All results below come from a machine-learned surrogate that estimates what the named method would give; none is a calculation or measurement. Some random noise has been added.

Method: ML-estimated r2SCAN; property: relaxed separation work; structure: Ag(111) on TaN-ended ε-Fe2N-type Ta₂N(1̄21̄1) with Cl impurities at 1.3e15 cm⁻² where the two meet (remark: not checked against measurements); value: 0.17 J/m^2.
The ML-estimated r2SCAN prediction for the relaxed film-substrate work of separation of the Ag(001)/FeB-type HfSi(111) junction incorporating S impurities at 1.5e15 cm⁻² (remark: not checked against measurements) is 1.4 J/m^2.
For a film of Tl(0001) on FeSi-type CoSi(001) with O at an areal density of 11.5 nm^-2 at the interface (remark: this method has passed no lab check, and failed one on pairs that react), the work of separation (relaxed separated slabs minus the joined interface, per unit area, with the impurity on its preferred side) expected from ML-estimated r2SCAN+rVV10 is about 1.27 J/m^2.
For the In(101)/La-ended X1 oxyorthosilicate-type La₂SiO₅(010) boundary decorated with a sheet density of 8.1e14 H atoms per cm² (remark: this method failed a lab check: a work of adhesion's change between two substrates), the work of separation (relaxed, with the impurity staying on whichever surface gives the lower energy) expected from ML-estimated r2SCAN+rVV10 is 0.60 J/m^2.
The entry for a film of Nb(110) on ZrO₂(210) (polar orthorhombic hafnia type) with 2.6 Si atoms per square nanometre at the interface (remark: this method failed a lab check: a work of adhesion's change between two substrates) records the ML-estimated r2SCAN+rVV10 impurity-modified work of separation as 1.6 J/m^2.
[ML-estimated r2SCAN] The film-substrate work of separation (including relaxation, with the impurity remaining on the surface where it is more stable) for the interface between Ta(110) and bixbyite-type Sc₂O₃(110) containing 5.9e14 H atoms per square centimetre (remark: not checked against measurements) is 1.22 J/m^2.
With ML-estimated r2SCAN, the work of separation (relaxed, with the impurity staying on whichever surface gives the lower energy) for a film of Au(111) on O-ended delafossite-type PtCoO₂(0001) with 2.1 O atoms per square nanometre at the interface (remark: not checked against measurements) is 0.15 J/m^2.
Result for Ti(0001)/fluorite-type CaF₂(111) with C at 6.7 atoms per nm² between film and substrate (remark: this method failed a lab check: a work of adhesion's change between two substrates), ML-estimated r2SCAN+rVV10 level, relaxed work of separation: 1.0 J/m^2.
For W(110) deposited over Zr impurities at 1.3e15 cm⁻² on TaN-ended TaN(101̄1) (tungsten carbide type) (remark: this method has passed no lab check, and failed one on pairs that react), the ML-estimated r2SCAN+rVV10 work of adhesion (energy per area to part the interface into relaxed surfaces, leaving the impurity where the energy is lower) is 4.07 J/m^2.
At the ML-estimated r2SCAN+rVV10 level, the relaxed separation work for Mg(0001) on B-ended aluminium diboride-type ScB₂(112̄1) with Zr at 1/4 monolayer coverage between them (remark: this method has passed no lab check, and failed one on pairs that react) is about 2.10 J/m^2.
The ML-estimated r2SCAN+rVV10 value of the interfacial work of separation for the Cu(001)-on-sinoite-type Si₂N₂O(010) interface carrying B at 11.6 atoms per nm² (remark: this method failed its lab check) is 2.51 J/m^2.
For Sn(100) on Fe2P-type Pd₂Si(101̄1) with a sheet density of 6.3e14 Cl atoms per cm² where the two meet (remark: not checked against measurements), the relaxed work of separation (impurity left on the energetically preferred surface) at the ML-estimated r2SCAN level of theory is 0.33 J/m^2.
In ML-estimated r2SCAN+rVV10, the relaxed work of separation (impurity left on the energetically preferred surface) associated with the Mo(110)/HfO₂(111) (baddeleyite type) stack with 1.2e15 F atoms per square centimetre between the layers (remark: this method failed a lab check: a work of adhesion's change between two substrates) is 0.6 J/m^2.
With ML-estimated r2SCAN+rVV10, the work of separation (relaxed, with the impurity staying on whichever surface gives the lower energy) for TiN(001) in contact with C40-type TaSi₂(101̄1) across an interface containing B at 1/3 monolayer coverage (remark: this method has passed no lab check, and failed one on pairs that react) is 1.6 J/m^2.
With exchange and correlation described by ML-estimated r2SCAN, the work of separation after relaxation for the interface between Ta(110) and N-ended ε-Fe2N-type Ta₂N(1̄21̄1) containing H at a coverage of 0.85 ML (remark: not checked against measurements) is 2.6 J/m^2.
Density functional theory with ML-estimated r2SCAN+rVV10 puts the relaxed interfacial work of separation for the Nb(110)/A-type sesquioxide-type La₂O₃(0001) interface after the addition of N at 11.8 atoms per nm² (remark: this method failed a lab check: a work of adhesion's change between two substrates) at 1.37 J/m^2.
